# Values estimated by a neural network for materials that may not exist

Calculations on rhombohedral Ir2WSc4 (space group R-3m) with ML-r2SCAN yield an ω_p of 3.23 eV.
Calculations on hexagonal yttrium indium oxide (YInO3) (space group P63cm) with ML-r²SCAN+rVV10 yield a static relative permittivity of 12.3.
With ML-r2SCAN, we obtain for non-crystalline Al-Ti-Si-O (cation ratio Al:Ti:Si = 69:17:14) (remark: a learned potential made the glass) a static relative permittivity ε_r of 9.8.
Calculations on the Cs2PbCl6(111) [Fm-3m]/ZnS(0001)A [P63mc] [4H polytype] heterojunction with ML-r²SCAN+rVV10 with HSE06 band edges yield an E_v(Cs2PbCl6) - E_v(ZnS) of -1.15 eV.
Calculations on interstitial Zn in BaZn2S3 (space group Fdd2) with ML-HSE06 (remark: further charges may be stable) yield an ε(0/1+) − E_v of 2.25 eV.
Calculations on orthorhombic V2Ti18C3N17 (space group Cmc21) with ML-r²SCAN, from the Fermi surface yield a mean plasma frequency of 2.85 eV.
With ML-r²SCAN+rVV10 with HSE06 band edges, we obtain for I4/mmm TiAl3(101) on Fd-3m Lu2Ti2O7(100) (remark: this method failed a lab check) an n-type Schottky barrier height of 0.52 eV.
Calculations on orthorhombic Ga4Sn2AuNi (space group Aea2) with ML-r²SCAN+rVV10 yield an estimated band-gap energy of 0.00 eV.
Calculations on rhombohedral Bi2Al2Ca (space group R-3m) with ML-r2SCAN (remark: without LO-TO splitting) yield a highest optical phonon frequency at Γ of 316 cm⁻¹.
With ML-HSE06, we obtain for a native Ca interstitial (Ca_i) in triclinic CdCaP2O7 (space group P-1) (remark: further charges may be stable) an ε(0/1+) − E_v of 4.49 eV.
With ML-HSE06, we obtain for a Mn dopant on an Ir site (Mn_Ir) in monoclinic Ir3HoO6 (space group C2/m) (remark: further charges may be stable; 4f levels left out) an ε(1−/0) − E_v of 1.21 eV.
Calculations on triclinic Bi4NiTl2Te8 (space group P-1) with ML-r²SCAN+rVV10 yield a shear modulus μ of 13.9 GPa.
With ML-r²SCAN+rVV10 with HSE06 band edges, we obtain for the ZnTe(110) [F-43m]/GeTe(100) [Fm-3m] heterojunction an E_v(ZnTe) - E_v(GeTe) of -0.75 eV.
Calculations on orthorhombic AuCaSrN (space group Cmcm) with ML-r2SCAN yield an estimated band-gap energy of 0.00 eV.
Calculations on orthorhombic MoBe3N4 (space group Pmn21) with ML-r2SCAN yield a hole effective mass of 1.25 mₑ.
Calculations on rhombohedral TiFe3As6O24 (space group R3) with ML-r²SCAN+U yield a hole effective mass of 13.2 mₑ.